Surrogate-model predictions

compound; symmetry; system; functional; remark; result
quartz (SiO2); P3221; Ga substituting for Si beside substitutional Cu on the Si sublattice; surrogate HSE06; shallow levels aren't counted; location of ε(+1/0) above the valence band edge 0.24 eV
In0.5Ga0.5As, with In and Ga in alternate (001) planes (the real alloy is mostly random); -; nearest-neighbour pair of Ba occupying one Ga site and one C atom in place of a host As atom; ML-HSE06; -; binding energy (positive if they attract) (between neutral defects) 1.05 eV
zircon-type ZrSiO4; -; Al_Si-B_Zr pair; ML-HSE06; -; energy lowering upon pairing, Al_Si(-1) + B_Zr(-1) → Al_Si–B_Zr(-2) 0.14 eV
cubic Sc2O3; -; Mg on Sc's site next to interstitial Mn; estimated HSE06; -; fixed-charge binding energy for Mg_Sc(-1) + Mn_i(-1) → Mg_Sc–Mn_i(-2) -0.01 eV